Output of a DFT surrogate for known or invented materials (not first-principles results):

TlPt₂GeSe₈ (space group P2/m) was studied in ML-r2SCAN+D4, where its formation energy equals -0.30 eV per atom. Mg2ZnCoAg (space group R-3m) was studied in ML-DFT (r2SCAN), where its formation energy equals -0.02 eV per atom. Within ML-DFT (r2SCAN), TiZrHf₆O₁₆ (space group P1) is found to have a formation energy of -3.72 eV per atom. Mg₁₅Zn₁₆HgTe₃₂ (space group I4̄m2) was studied in ML-HSEsol, where its formation energy equals -0.76 eV per atom. Within ML-DFT (r2SCAN), Al₂InPt₈ (space group I4/mcm) is found to have a formation energy of -0.65 eV per atom. ThI₃H (space group C2/m) was studied in ML-r2SCAN+rVV10, where its formation energy equals -1.22 eV per atom. Within ML-DFT (r2SCAN), Sn₂Cu₇InZn₂ (space group P1̄) is found to have a formation energy of 0.02 eV per atom. LaSrC₄ (space group P4/mmm) was studied in ML-DFT (r2SCAN), where its formation energy equals -0.17 eV per atom. Ti3Tl2Bi2Se10 (space group P21/c) was studied in ML-DFT (r2SCAN), where its formation energy equals -0.88 eV per atom. Within ML-DFT (PBEsol), CrSn₃Ca₄ (space group P3m1) is found to have a formation energy of -0.39 eV per atom. Within ML-r2SCAN+U, Rh₅Ir₃Ni₅Sc₂F₃₀ (space group Pmmm) is found to have a formation energy of -2.07 eV per atom. Within ML-DFT (r2SCAN), Au₁₈Zn₄V₆Ac₃Li₂ (space group Pmma) is found to have a formation energy of -0.47 eV per atom.